Mg4RhAg (space group #12)
functional: ML-r2SCAN
density: 4.77 g/cm³

Ba2SmSbO6 (space group #14)
functional: ML-r2SCAN
elastic tensor component C13: 93 GPa

AcRuSi (space group #129)
functional: ML-r²SCAN+rVV10
resistivity scaling figure of merit ρλ for the best axis: 16.2 ×10⁻¹⁶ Ω m²

NaGaS3 (space group #14), T/K = 300
functional: ML-r²SCAN+rVV10
κL at 100 nm grain size: 0.73 W/(m K)

RbCeReN4 (space group #11)
functional: ML-r²SCAN + spin-orbit coupling
spin-splitting energy ΔE (CB): 0.0 meV

Nd2PdO4 (space group #64), neutral missing O atom (v(O))
functional: ML-r2SCAN
remark: 4f moments left out
change in total supercell magnetisation on introducing a vacancy: -0.001 Bohr magnetons

Y2WFeSi2P (space group #35)
functional: ML-r2SCAN
maximum integrated spin magnetization within an atomic sphere: 1.80 Bohr magnetons

Zr3Ti6PN (space group #12)
functional: ML-r2SCAN
remark: probably metallic, and in good metals electrons carry most of the heat
κph,min: 1.15 W/(m K)